Machine-learning estimates, not calculations

Q: What does estimated HSE06 give for a complex of substitutional Al on the Sn sublattice and substitutional La on the Sn sublattice in rutile SnO2 (P42/mnm) (remark: shallow levels aren't counted)?
A: The transition level for +1/0 relative to the VBM is 0.47 eV.

Task: estimate the estimated HSE06 result for Lu substituting for Zr paired with one Al atom in place of a host Hf atom at nearest-neighbour distance in Hf0.5Zr0.5O2 in hafnia's polar orthorhombic form, with Hf and Zr in alternate (001) planes.
Answer: binding energy (positive if they attract) (Al_Hf(+1) + Lu_Zr(0) → Al_Hf–Lu_Zr(+1)) 1.24 eV

Task: estimate the ML-predicted HSE06 result for the H interstitial next to the Bi_C substitutional defect in diamond.
Answer: binding energy for Bi_C(-1) + H_i(-1) → Bi_C–H_i(-2) -0.33 eV

Task: estimate the surrogate HSE06 result for the Ca_B-Ca_B pair in zinc-blende BAs.
Answer: binding energy with the Fermi level at mid-gap -0.04 eV

Q: What does ML-predicted HSE06 give for the Ga-on-Si substitution in the first coordination shell of a single H interstitial in alpha-quartz SiO2 (P3221)?
A: The Fermi-level-dependent binding energy at the valence band's top is 0.51 eV.

Task: estimate the ML-estimated HSE06 result for the first-neighbour pair formed by substitutional Au on the C site and one N atom in place of a host C atom in 3C-SiC (remark: shallow levels aren't counted).
Answer: charge transition level (+1/0) below the conduction band minimum 1.34 eV

Q: What does surrogate HSE06 give for the Ge_Hf-Sc_Hf pair in hafnon (HfSiO4)?
A: The binding energy (positive if they attract) (Ge_Hf(0) + Sc_Hf(-1) → Ge_Hf–Sc_Hf(-1)) is 0.03 eV.

Task: estimate the estimated HSE06 result for the La_Ge-Zn_Ge complex in rutile GeO2 (P42/mnm).
Answer: neutral binding energy 1.31 eV

Q: What does estimated HSE06 give for Fe on the Hf site paired with an extra, interstitial Li atom in monoclinic HfO2?
A: The binding energy, neutral complex from neutral partners is 5 eV.

Task: estimate the surrogate HSE06 result for the Ge_Ga-Ga_i pair in wurtzite GaN.
Answer: binding energy for E_F pinned at the conduction band's bottom 0.37 eV

Task: estimate the surrogate HSE06 result for Ca on Si's site next to Mg on Si's site in Si2N2O (Cmc21).
Answer: energy lowering upon pairing, Ca_Si(-1) + Mg_Si(-1) → Ca_Si–Mg_Si(-2) 0.55 eV

Task: estimate the ML-estimated HSE06 result for Re on Al's site next to a vacancy of N in wurtzite AlN (remark: shallow levels aren't counted).
Answer: +3/+2 level, VBM-referenced 1.15 eV

Q: What does ML-estimated r2SCAN give for indium hopping via vacancies in ZnO (P63mc) (wurtzite, on Zn's site, paired with a vacancy of Zn, charge -1)?
A: The energy barrier for diffusion (excluding formation) is 1.2 eV.

Task: estimate the ML-r2SCAN result for Ru on interstitial sites with charge 0 in bulk hexagonal BN.
Answer: kinetic barrier to long-range diffusion 0.29 eV

Task: estimate the surrogate HSE06 result for C occupying one Si site adjacent to In occupying one Si site in β-Si3N4 (P63/m).
Answer: fixed-charge binding energy (q = -1) 0.5 eV

Q: What does estimated HSE06 give for the nearest-neighbour configuration of an interstitial Cl atom and one Fe atom in place of a host Ga atom in β-Ga2O3 (C2/m)?
A: The binding energy (attraction positive) for Fe_Ga(0) + Cl_i(+1) → Fe_Ga–Cl_i(+1) is 0.2 eV.

Q: What does surrogate HSE06 give for the first-neighbour pair formed by one As atom in an interstitial position and Ti at a site normally held by Al in zinc-blende AlAs?
A: The energy released by the reaction Ti_Al(0) + As_i(-1) → Ti_Al–As_i(-1) is 0.78 eV.

Q: What does estimated HSE06 give for Mg on Ga's site next to Re on Ga's site in cubic GaSb?
A: The energy gain upon Mg_Ga(-1) + Re_Ga(+1) → Mg_Ga–Re_Ga(0) is 0.25 eV.

Q: What does estimated HSE06 give for the first-neighbour pair formed by the As_Al substitutional defect and substitutional Ag on the Al site in α-Al2O3 (remark: shallow levels aren't counted)?
A: The +1/0 thermodynamic level below the CBM is 6.71 eV.

Q: What does estimated HSE06 give for the Se_Ge substitutional defect and N at a site normally held by Ge on neighbouring sites in diamond-cubic Ge?
A: The binding energy (positive if they attract) (N_Ge(-1) + Se_Ge(+2) → N_Ge–Se_Ge(+1)) is 1.97 eV.

Q: What does estimated HSE06 give for Si on the Zr sublattice in the first coordination shell of Cu at an interstitial site in baddeleyite (ZrO2)?
A: The energy gain upon Si_Zr(0) + Cu_i(+1) → Si_Zr–Cu_i(+1) is 0.96 eV.

Q: What does ML-estimated HSE06 give for an extra, interstitial potassium atom beside substitutional arsenic on the oxygen sublattice in bixbyite In2O3 (Ia-3)?
A: The binding energy for E_F pinned at the conduction band's bottom is 0.56 eV.

Task: estimate the ML-predicted HSE06 result for a complex of Al in place of one La atom and Si in place of one O atom in hexagonal La2O3 (remark: shallow levels aren't counted).
Answer: thermodynamic charge transition level (+4/+2) from the valence band 2.87 eV

Q: What does ML-predicted HSE06 give for the Li interstitial in the first coordination shell of one O atom in an interstitial position in Cu2O (Pn-3m)?
A: The binding energy at E_F = the valence band's top is 0.39 eV.